amorphous Pt58Si31Ca11 oxynitride with 26% N
functional: ML-r²SCAN with HSE06's shift
remark: a learned potential made the glass; this method failed a lab check
estimated Tauc gap: 3.3 eV

film of a-Mg$_{0.6}$Al$_{0.4}$O$_{1.2}$ on MoTe$_{2}$ monolayer
functional: ML-r²SCAN with hybrid band edges
remark: a learned potential made the glass; this method failed a lab check
electron barrier: 2.3 eV

KBeB3O6 (space group P4/m)
functional: ML-r²SCAN
remark: without LO-TO splitting
top optical phonon: 1497 cm⁻¹

crystalline Zr$_{3}$W/a-Al$_{2}$O$_{3}$
functional: ML-r²SCAN
remark: a learned potential made the glass
unrelaxed work of separation: 3.9 J/m²

silver telluride (AgTe) (space group #194), diffusion of interstitial Ag, path: the easiest
functional: ML-r²SCAN+rVV10 on a learned potential's paths
migration barrier: 0.1 eV

Cu$_{6}$Ag$_{3}$Hg$_{9}$Au$_{2}$ intermetallic (space group #148)
functional: ML-r²SCAN+rVV10
estimated band gap: 0.0 eV

MgGa$_{4}$Al$_{3}$ intermetallic (space group #123)
functional: ML-r²SCAN
plasma frequency: 9.8 eV

Cu$_{3}$Zn$_{2}$TeS$_{2}$Cl$_{5}$O$_{3}$ (space group #160)
functional: ML-HSE06
estimated band gap: 1.9 eV

copper platinum sulfide (CuPt$_{2}$S$_{4}$) (space group #10), substitutional As impurity at the S site, under the most favorable growth conditions for the defect
functional: ML-r²SCAN with HSE06 band edges
remark: further charges may be stable
formation energy with Fermi level in mid gap: 1.1 eV

Sn$_{6}$TeSe$_{3}$S$_{2}$ (space group #12)
functional: ML-r²SCAN+rVV10
estimated band gap: 0.0 eV

amorphous Li66Te34 oxide
functional: ML-r²SCAN
remark: a learned potential made the glass
static dielectric constant: 13

amorphous Sb38Al35La27 oxide
functional: ML-r²SCAN
remark: a learned potential made the glass
formation energy: -2.8 eV/atom